Estimates for ideal, clean interfaces

| formula | functional | remark | work of separation [J/m^2] |
|---|---|---|---|
| I4/mcm Pt3Ge(211) on R3m NiS(11-20) | estimated r2SCAN+rVV10 | - | 1.87 |
| cubic HoHg(100) with a cubic LaBi(100) overlayer | estimated r2SCAN+rVV10 | - | 1.64 |
| Cu(111) on Mo2B(101) (CuAl2 structure) | estimated r2SCAN+rVV10 | this method has passed no lab check, and failed one on pairs that react | 3.6 |
| hexagonal ZrB2(10-11) with a hexagonal Tl(10-11) overlayer | estimated r2SCAN+rVV10 | - | 1.54 |
| Pm-3m Pd3Sn(100) on F-43m HfPdSn(100) | estimated r2SCAN+rVV10 | this method failed a lab check: work of separation | 3.61 |
| triclinic In4Sn3O12(001) with a tetragonal Sn(110) overlayer | estimated r2SCAN+rVV10 | this method failed a lab check: work of separation | 1.43 |
| cubic Rb2Se(110) with an orthorhombic CaSnO3(100) overlayer | estimated r2SCAN+rVV10 | - | 0.91 |
| cubic Li3Sb(110) with a tetragonal BiOCl(001) overlayer | estimated r2SCAN+rVV10 | - | 0.46 |